A fitted model's guesses for materials that may not exist (not first-principles results)

formula & symmetry & case & method & result \\
\hline
Pm2Sn3Se6 & P42/mcm & - & ML-r2SCAN+rVV10 & modulus of rigidity 23.1 GPa \\
In$_{6}$O$_{5}$F$_{8}$ & P1 & - & ML-r²SCAN & electron effective mass m* 0.31 mₑ \\
Ba4P2S & Pc & - & ML-r2SCAN and r2SCAN+rVV10 & total (electronic + ionic) dielectric constant 20.5 \\
Cu$_{6}$SnSi & Pmm2 & (011)-oriented surface & ML-r²SCAN & surface energy per unit area 1.10 J m⁻² \\